| compound | symmetry | system | method | remark | result |
|---|---|---|---|---|---|
| O5Sn2Sr | C2/c | v_O center | ML-r2SCAN with HSE06 band edges | further charges may be stable | transition level above valence band (+1/0) 2.7 eV |
| Cr2GaO8Rb | C2/m | (40-3) face | ML-r2SCAN | - | surface energy 0.3 J/m2 |
| NbAl3 on InAs(110) | - | - | ML-r2SCAN | - | interface energy 1.3 J/m² |
| BaS4Sc2 | Pnma | La_Ba center, in the growth that favours it most | ML-r2SCAN with HSE06 band edges | further charges may be stable | formation energy with Fermi level in mid gap -0.9 eV |
| SrMnSiO5 | P-1 | - | ML-r2SCAN+U | - | hole mass 3 m_e |
| 1L bismuth telluride on a tin (100) electrode | - | - | ML-r2SCAN+rVV10 with HSE06 band edges | this method failed a lab check | electron barrier -0.6 eV |
| Bi2LaSi2Y | Pmma | - | ML-r2SCAN+rVV10 | without LO-TO splitting | highest zone-center phonon 349 cm-1 |
| Fe3Ge on top of aluminum arsenide (110) | - | - | ML-r2SCAN | - | interface energy 2.3 J/m² |
| Sc2AlTe | Cmcm | neutral Al vacancy, Al-rich | ML-r2SCAN | - | formation energy 2.3 eV |
| R-3 calcium hexafluoroplatinate (01-12)/C2/c zinc metasilicate (010) | - | - | ML-r2SCAN+rVV10 | this method failed a lab check | work of separation 0.7 J/m² |
| Ir4Si2Y | Pnma | (210) face | ML-r2SCAN | - | work function 4.5 eV |
| Sc3MnCu2 | P4/mmm | Mn and Sc on each other's sites, charge: 0 | ML-r2SCAN | - | energy to exchange two nearby atoms 0.9 eV |
| non-crystalline silicon phosphorus tantalum oxide (P/(Si+P+Ta) = 0.29, Ta/(Si+P+Ta) = 0.19) | - | - | ML-r2SCAN+rVV10 | a learned potential made the glass | formation energy -2.8 eV/atom |
| Bi2GeO4 | Pnma | (011) surface | ML-r2SCAN+rVV10 | - | surface energy 0.4 J/m2 |
| Pnma germanium selenide (100)/Fm-3m zirconia (111) heterojunction | - | - | ML-r2SCAN+rVV10 with HSE06 band edges | - | valence offset (film less substrate) 3.1 eV |
| I4/mmm titanium trialuminide (112)/P-3m1 magnesium bromide (0001) interface | - | - | ML-r2SCAN+rVV10 with HSE06 band edges | this method failed a lab check | electron barrier 1.5 eV |